Estimated by a model fitted to DFT

half-Heusler TmNiSb(110) on an orthorhombic La<sub>3</sub>TaO<sub>7</sub>(001) substrate was studied in ML-predicted r2SCAN+rVV10, where its work of separation (WoS) equals 1.5 J m⁻².